# Properties predicted by machine learning for real and hypothetical materials

Calculations on Al2Rh3Sb in P4/mmm, no. 123 with ML-DFT (r2SCAN) yield an interband ε2 (1.5 eV) of 20.0. With ML-DFT (r2SCAN), we obtain for LaPtGa in P213 a hydrostatic bulk modulus of 91 GPa. Calculations on Mn2PtAu in R-3m with ML-DFT (r2SCAN) yield a width of hyperbolic range of 0.000 eV. Calculations on Gd2GeI2 in P-3m1, no. 164 with ML-r2SCAN+rVV10 yield a distance to the next conduction band of its spin of 0.73 eV. With ML-DFT (r2SCAN), we obtain for Cu2Ge4Na2O11 in P-1, no. 2 (absolute temperature 300 K) a frequency below which heat is carried (50%) of 57.6 cm-1. With ML-hybrid DFT (HSE06), we obtain for the (100) surface of Ba2YInSe5 in Cmc21 (from the bulk band edges) an electron affinity of 3.27 eV. Calculations on CuNi2Y in P4/nmm, no. 129 with ML-DFT (r2SCAN) yield a reflectance (650 nm) of 62.0 %. With ML-DFT (r2SCAN), we obtain for MgZnSi2P4 in I-4 (at 300 K) a median free path (heat carriers) of 305 nm. Calculations on Ag2GaSi8 in P4/mmm, no. 123 with ML-DFT (r2SCAN) yield a daylight through a 10 nm film of 24.2 %. Calculations on In2Se2Te in C2/m, no. 12 (absolute temperature 300 K) with ML-r2SCAN+rVV10 yield a frequency below which heat is carried (50%) of 29.0 cm-1. Calculations on In2MgPd5Sc2 in P4/nmm, no. 129 with ML-DFT (r2SCAN) yield a cohesive energy with spin-orbit coupling of 4.31 eV/atom. Calculations on Ga2NiZr6 in Immm, no. 71 with ML-DFT (r2SCAN) yield a mean field temperature of 34 K.